Estimates, from a fitted model

# ML-estimated incompressibility [GPa]; ML-estimated Debye temperature [K]; ML-estimated formation enthalpy [eV/atom]
Sn₀.₇Si₀.₃C₁.₀₁₇B₀.₀₁₅: 154 536 0.29
ZrTe2O8: 128 489 -1.79
ZnY2S4: 72 312 -1.99
Nd₂Ge₀.₄Sn₁.₆O₇: 188 485 -2.89
MnNa₃O₈: 37.1 354 -1.17
Al₃Sr₅F₁₉: 65 395 -4.12
TbYbSe₃: 69 214 -2.03